orthorhombic germanium selenide (100)/hexagonal SrIn2P2(0001) heterojunction, fit 2
functional: ML-r2SCAN+rVV10 with HSE06 band edges
valence band step from SrIn2P2 to GeSe: -0.59 eV